Neural-network predictions for real and hypothetical materials:

We ran ML-PBE0 on SrCaSiO4 [P212121] and found that its ΔEf is -3.15 eV per atom.
We ran ML-r²SCAN+rVV10 on a Re(0001)/B-terminated MoB2(0001) stack (remark: this method failed a lab check) and found that its W_sep is 4.83 J m⁻².
We ran ML-r2SCAN meta-GGA on a-Zn-In-Ga-O (cation ratio Zn:In:Ga = 61:29:10) (remark: a learned potential made the glass) and found that its εs is 13.7.
When Ga2SbAs [P-4m2, tetragonal] is calculated with ML-r²SCAN+rVV10, the ΔEf is -0.28 eV per atom.
When rock-salt NdS(100) on a trigonal GeO2(10-10) substrate is calculated with ML-r²SCAN+rVV10 with HSE06 band edges (remark: this method failed a lab check; 4f levels left out), the ΦBn is 0.84 eV.
We ran ML-r2SCAN meta-GGA on Sc3Co4Pd2In3 [P-3m1, trigonal] and found that its ΔEf is -0.43 eV per atom.
We ran an ML model of a learned potential on a-SiLaTiOx (Si:La:Ti = 46:38:16) and found that its ρ_mass is 4.24 g/cm³.
When Be2In5P5S2 [R3m, rhombohedral] is calculated with ML-HSE06 hybrid DFT, the predicted band gap Eg is 1.55 eV.
When Na7La8Ca9 [I-4m2] is calculated with ML-r²SCAN, quasi-harmonic to first order, the direction-averaged linear expansion coefficient αL(300 K) computed with the r2SCAN functional is 21.2 ppm/°C.
When Mn2Co2Pt [Immm, orthorhombic] is calculated with ML-r2SCAN meta-GGA, the plasma frequency ωp is 4.18 eV.
We ran ML-r²SCAN+U+rVV10 on K2LiPuBr6 [P-1] and found that its electron effective mass m* is 31 mₑ.
When Sb replacing P in Be3P2 [P-3m1, trigonal] is calculated with ML-DD-RSH-CAM (remark: further charges may be stable), the E(0/1-) - E_VBM is 1.58 eV.
We ran ML-r²SCAN+rVV10 on HgBe4Te4S [R3m, rhombohedral] and found that its mh is 0.46 mₑ.
When YPdNi [P-62m, hexagonal] is calculated with ML-r2SCAN meta-GGA, the intrinsic resistivity at 300 K is 30.2 μΩ cm.
We ran ML-HSE06 + spin-orbit coupling on the In0.1875Ga0.8125P/AlAs0.875P0.125 interface on GaP(001) (remark: this method failed a lab check) and found that its band offset VBM(In0.1875Ga0.8125P) − VBM(AlAs0.875P0.125) is 0.05 eV.
When Fe15RuPt40 [P1, triclinic] is calculated with ML-r2SCAN meta-GGA, the rigidity modulus is 76 GPa.